Al$_x$Ga$_{1-x}$P (x = 0.0625)–Al$_x$Ga$_{1-x}$P (x = 0.125) heterointerface grown on AlAs$_{0.1875}$P$_{0.8125}$(001)
functional: ML-HSE06 + SOC
remark: this method failed a lab check
conduction-band offset (second layer minus the first layer): -0.02 eV

In0.0625Ga0.9375Sb/InSb on InP(001)
functional: ML-HSE06 + SOC
remark: this method failed a lab check
conduction-band offset (second layer minus the first layer): -0.41 eV

In$_{0.6875}$Ga$_{0.3125}$As$_{0.75}$Sb$_{0.25}$–Al$_x$Ga$_{1-x}$Sb (x = 0.8125) heterointerface grown on GaSb(110)
functional: ML-HSE06 + SOC
remark: this method failed a lab check
conduction-band offset (second layer minus the first layer): 1.32 eV

Hg$_{0.0625}$Zn$_{0.9375}$S$_{0.1875}$Se$_{0.8125}$–In$_{0.125}$Al$_{0.875}$P$_{0.6875}$Sb$_{0.3125}$ heterointerface grown on GaAs(001)
functional: ML-HSE06 + SOC
remark: this method failed a lab check
conduction-band offset (second layer minus the first layer): 0.14 eV

In$_{0.4375}$Ga$_{0.5625}$As$_{0.9375}$Sb$_{0.0625}$–ZnS$_{1-x}$Te$_x$ (x = 0.8125) heterointerface grown on AlSb(001)
functional: ML-HSE06 + SOC
remark: this method failed a lab check
conduction-band offset (second layer minus the first layer): 1.18 eV

Hg$_{0.5625}$Cd$_{0.0625}$Mg$_{0.375}$Te–Hg$_x$Cd$_{1-x}$Te (x = 0.4375) heterointerface grown on Zn$_{0.0625}$Mg$_{0.9375}$Te(001)
functional: ML-HSE06 + SOC
remark: this method failed a lab check
conduction-band offset (second layer minus the first layer): -0.18 eV

In$_x$Ga$_{1-x}$N (x = 0.1875)–AlN heterointerface grown on GaN(0001)
functional: ML-HSE06 + SOC
remark: this method failed a lab check
conduction-band offset (second layer minus the first layer): 1.72 eV

InAs0.9375Sb0.0625/In0.25Al0.75As on InAs0.8125Sb0.1875(110)
functional: ML-HSE06 + SOC
remark: this method failed a lab check
conduction-band offset (second layer minus the first layer): 0.69 eV

AlP–In$_x$Ga$_{1-x}$P (x = 0.625) heterointerface grown on GaAs(110)
functional: ML-HSE06 + SOC
remark: this method failed a lab check
conduction-band offset (second layer minus the first layer): 0.22 eV

In$_{0.375}$Al$_{0.625}$As$_{0.875}$Sb$_{0.125}$–InAs heterointerface grown on Al$_{0.8125}$Ga$_{0.1875}$Sb(001)
functional: ML-HSE06 + SOC
remark: this method failed a lab check
conduction-band offset (second layer minus the first layer): -0.72 eV

Zn$_{0.0625}$Cd$_{0.9375}$Se$_{0.9375}$Te$_{0.0625}$–In$_{0.375}$Al$_{0.625}$As$_{0.8125}$Sb$_{0.1875}$ heterointerface grown on InAs$_{0.5}$Sb$_{0.5}$(001)
functional: ML-HSE06 + SOC
remark: this method failed a lab check
conduction-band offset (second layer minus the first layer): 0.38 eV

ZnTe–InAs$_{1-x}$P$_x$ (x = 0.4375) heterointerface grown on InP(110)
functional: ML-HSE06 + SOC
remark: this method failed a lab check
conduction-band offset (second layer minus the first layer): -1.28 eV